Machine-learning estimates, not calculations

Task: estimate the ML-estimated HSE06 result for the Fe<sub>i</sub>-Cl<sub>O</sub> associate in rutile stannic oxide.
Answer: binding energy of the complex (> 0 is attractive) for Cl<sub>O</sub><sup>1+</sup> + Fe<sub>i</sub><sup>2+</sup> → (Cl<sub>O</sub>–Fe<sub>i</sub>)<sup>3+</sup> -0.74 eV

Task: estimate the surrogate HSE06 result for the P<sub>Si</sub>-Ga<sub>C</sub> associate in 4H-silicon carbide.
Answer: binding energy of the complex (> 0 is attractive) for Ga<sub>C</sub><sup>1+</sup> + P<sub>Si</sub><sup>1+</sup> → (Ga<sub>C</sub>–P<sub>Si</sub>)<sup>2+</sup> 0.34 eV

Task: estimate the surrogate HSE06 result for Cl on Te's site next to Hf on Zn's site in ZnTe (F-43m).
Answer: binding energy of the complex (> 0 is attractive) for Cl<sub>Te</sub><sup>1+</sup> + Hf<sub>Zn</sub><sup>2+</sup> → (Cl<sub>Te</sub>–Hf<sub>Zn</sub>)<sup>3+</sup> -0.46 eV

Task: estimate the ML-HSE06 result for the Y<sub>Al</sub>-Hf<sub>Al</sub> associate in α-aluminium oxide (R-3c, no. 167).
Answer: binding energy of the complex (> 0 is attractive) for Hf<sub>Al</sub><sup>1+</sup> + Y<sub>Al</sub><sup>0</sup> → (Hf<sub>Al</sub>–Y<sub>Al</sub>)<sup>1+</sup> 0.19 eV